Output of a DFT surrogate for possibly hypothetical materials (not first-principles results):

C10H6N2O2 (C2/c, #15) by ML-DFT (r2SCAN) → cohesive energy 5.3 eV/atom
RbSc(SeO3)2 (R-3m, #166) by ML-DFT (r2SCAN) → cohesive energy 4.6 eV/atom
Ba4Zr3Zn (Pmm2, #25) by ML-DFT (r2SCAN) → cohesive energy 3.1 eV/atom
Sr10Pu10O29 (Pmmm) by ML-DFT (r2SCAN) → cohesive energy 6.0 eV/atom
Ti3Nb2InCo4Ag (Imm2) by ML-DFT (r2SCAN) → cohesive energy 4.8 eV/atom
TaPtSi (Pnma) by ML-DFT (r2SCAN) → cohesive energy 6.8 eV/atom
Sc4BiBaSe2 (P2/m) by ML-DFT (r2SCAN) → cohesive energy 4.4 eV/atom
Ca6La3Ga6Cu2Rh (P4/mmm, #123) by ML-DFT (r2SCAN) → cohesive energy 3.5 eV/atom